orthorhombic Li₂HfScGe₃N₇ (F222, No. 22) by ML-HSE06 hybrid DFT => estimated energy band gap 3.62 eV
AlNb8B7O32 (I-42m) by ML-HSE06 hybrid DFT => estimated energy band gap 4.12 eV
Pr3Tm3Cd4Sb2P2Se4 (R-3m) by ML-HSE06 hybrid DFT (remark: 4f levels left out) => estimated energy band gap 0.00 eV
tetragonal Mg₃NiON₂ (P4/mmm, No. 123) by ML-HSE06 hybrid DFT => estimated energy band gap 1.94 eV
triclinic tetrachloro(2,2'-bipyridine)platinum(IV) (P1̄, No. 2) by ML-HSE06 hybrid DFT => estimated energy band gap 3.00 eV
orthorhombic Li₇ZnP₇O₂₂ (Pnna, No. 52) by ML-HSE06 hybrid DFT => estimated energy band gap 7.29 eV
monoclinic InGa₂Te₃ (C2/m, No. 12) by ML-GW (G0W0 from HSE06) => estimated energy band gap 1.99 eV
orthorhombic RuSiO₄ (Cmcm, No. 63) by ML-HSE06 hybrid DFT => estimated energy band gap 2.16 eV